Output of a DFT surrogate for possibly hypothetical materials

Q: What does ML-r²SCAN+rVV10 give for hexagonal Co(0001) grown on tetragonal ZrH2(101)?
A: The ΔΦ (Co relative to ZrH2) is 1.25 eV.

Task: estimate the ML-r²SCAN+rVV10 result for cubic TiC(100) grown on cubic Ta(110).
Answer: ΔΦ (TiC relative to Ta) -0.36 eV

Q: What does ML-r²SCAN+rVV10 give for orthorhombic Mo2C(010) grown on cubic Al(111), coincidence cell 2?
A: The ΔΦ (Mo2C relative to Al) is 0.28 eV.

Task: estimate the ML-r²SCAN+rVV10 result for hexagonal Pt2Ge(10-10) grown on monoclinic Pt3Si(11-1).
Answer: ΔΦ (Pt2Ge relative to Pt3Si) -0.29 eV

Q: What does ML-r²SCAN+rVV10 give for P63/mmc VP(10-10) on C2/c Cu6Sn5(001)?
A: The ΔΦ (VP relative to Cu6Sn5) is 0.43 eV.

Task: estimate the ML-r²SCAN+rVV10 result for rhombohedral Sb(0001) grown on cubic PtIn2(111).
Answer: ΔΦ (Sb relative to PtIn2) 0.05 eV

Q: What does ML-r²SCAN+rVV10 give for orthorhombic TaIrTe4(001) grown on tetragonal YSi2(001)?
A: The ΔΦ (TaIrTe4 relative to YSi2) is 0.06 eV.

Task: estimate the ML-r²SCAN+rVV10 result for cubic Al(100) grown on cubic La(100).
Answer: ΔΦ (Al relative to La) 1.53 eV

Q: What does ML-r²SCAN+rVV10 give for cubic Pt(110) grown on tetragonal TaAs(101)?
A: The ΔΦ (Pt relative to TaAs) is 0.94 eV.

Q: What does ML-r²SCAN+rVV10 give for orthorhombic Cu2GeTe3(121) grown on hexagonal C(0001)?
A: The ΔΦ (Cu2GeTe3 relative to C) is 0.39 eV.

Q: What does ML-r²SCAN+rVV10 give for tetragonal In(110) grown on CoLi(101) (P4/mmm), coincidence cell 4?
A: The ΔΦ (In relative to CoLi) is 0.19 eV.

Task: estimate the ML-r²SCAN+rVV10 result for orthorhombic PtSi(100) grown on hexagonal LaCu2(0001).
Answer: ΔΦ (PtSi relative to LaCu2) 1.16 eV